Estimates, from a fitted model

compound | ML-estimated elastic stiffness constant C12 [gigapascals]
Sr(BrO3)2: 23
KTa0.9W0.1O3 (Pm-3m): 90
MnPtZn2: 120
K3GaCu3F12: 31
HoNi2B2Se: 100
HoAl2Co2Si: 76
Tb2Si2S7: 33
La2CaMnO6: 100
SiAg: 65
Mg3Ti3Al2Si3O18: 110
Pt0.31Rh0.69: 200
Sr(HO)2: 29
Ag0.54Li0.46I: 18
Ga0.0197Mn0.4733Fe2.473O4: 140
TaC2: 150
SrHI0.8Br0.2: 14
Eu2ErH3ICl3: 21
Ta5SiC2: 170
Zr5N6: 120
Rb2SnF6: 17
Fe0.57Ni0.43: 130
Gd2FeNi4Ge2: 90
AuSb: 67
PbMg0.44Nb0.56O3 (Pm-3m): 80
Nd21Ta8Sn7C12: 57
MgH1.2F0.8: 52
TlGaCu3Se5: 46
SeF6: 3.4
Ba2Li2NF3: 39
K2AgBiCl6 (Fm-3m): 21
Co0.82Pt0.18: 170
GdO2: 130